* Y3GaN(211) surface (Pm-3m): ML-r2SCAN+rVV10 work function 2.93 eV
* V3B2(100) [P4/mbm]/Si(110) [Fd-3m] stack, coincidence cell 3: ML-r2SCAN+rVV10 (remark: this method failed a lab check) work of separation 4.14 J/m²
* monolayer phosphorene on CoSi2(111): ML-r2SCAN+rVV10 unrelaxed work of separation 1.28 J/m²
* CaTc4Ni4BPt (P1): ML-DFT (r2SCAN) predicted band gap 0.00 eV
* ZrSiTe/1L ZrS2 contact: ML-r2SCAN+rVV10 unrelaxed work of separation 0.26 J/m²
* Pd2Sc2Se3 (R-3m), Pd–Sc antisite pair, charge: 0: ML-DFT (r2SCAN) energy to exchange two nearby atoms 1.79 eV
* CoSi2(111) [Fm-3m]/CaHBr(001) [P4/nmm], coincidence cell 2: ML-r2SCAN+rVV10 with HSE06 band edges (remark: this method failed a lab check) electron barrier 2.59 eV
* Fm-3m BaO(100) on Pna21 CdP2(100): ML-r2SCAN+rVV10 (remark: this method failed a lab check) work of separation 0.67 J/m²